Task: estimate the ML-DFT (r2SCAN) result for MnB11Mo11W [P2/m].
Answer: estimated energy band gap 0.00 eV

Task: estimate the ML-DFT (r2SCAN) result for the Bi/InGaAs2(001) contact.
Answer: interfacial energy 0.55 J/m2

Task: estimate the ML-DFT (r2SCAN) result for SrZnP [Cmcm].
Answer: bulk modulus B 48.4 GPa

Task: estimate the ML-DFT (r2SCAN) result for a (001) slab of CuAl [P4/nmm].
Answer: r²SCAN ΔE_ads(F) -1.64 eV

Task: estimate the ML-r2SCAN+rVV10 with HSE06 band edges result for Pd(111)/Nb2O5(110) (B-type pentoxide type).
Answer: n-SBH 1.68 eV

Task: estimate the ML-r2SCAN+U result for SrCu(CO3)2 [R-3].
Answer: bulk modulus B 84 GPa

Task: estimate the ML-DFT (r2SCAN) result for KPt4CdSi2 [I-42m].
Answer: estimated energy band gap 0.00 eV

Q: What does ML-r2SCAN+rVV10 give for amorphous Al36B32W24Zr8 oxide (remark: a learned potential made the glass)?
A: The E_form is -2.70 eV per atom.